{"formula": "interface of PbZr0.75Ti0.25O3 with LaScO3 on a (001) SrTiO3 substrate", "xc": "an ML model of a dielectric-dependent hybrid with spin–orbit coupling", "remark": "this method failed a lab check", "valence-band edge of PbZr0.75Ti0.25O3 above that of LaScO3 [eV]": 0.94}
{"formula": "Ta alloyed with Be (T = 600 K)", "xc": "ML-r2SCAN", "ΔG_seg at grain boundaries [eV]": -1.79}
{"formula": "PtSn4/AlAs(001)", "xc": "ML-r²SCAN with HSE06 band edges", "remark": "this method failed a lab check", "n-type Schottky barrier height [eV]": 0.90}
{"formula": "interface between NiAl(110) and calcium hexaboride-type LaB6(111)", "xc": "ML-r²SCAN+rVV10", "remark": "this method failed a lab check", "ideal work of separation (W_sep) [J/m2]": 1.83}